Surrogate-model predictions

At the ML-r2SCAN+rVV10 level, a scheelite-type SrZnF4 (101)/cubic Si (100) stack shows an ideal work of separation (W_sep) of 1.4 J/m2.

At the ML-r2SCAN+rVV10 level, a CaCu5-type YCo5 (10-10)/tetragonal MgF2 (110) stack (remark: this method failed a lab check: work of separation) shows an ideal work of separation (W_sep) of 0.9 J/m2.

At the ML-r2SCAN+rVV10 level, a hexagonal AuSn (10-10)/β′-NbRu (101) stack shows an ideal work of separation (W_sep) of 2.7 J/m2.

According to ML-r2SCAN+rVV10, an orthorhombic Y4C5 (110)/cubic CoSi2 (111) stack has an ideal work of separation (W_sep) of 2.6 J/m2.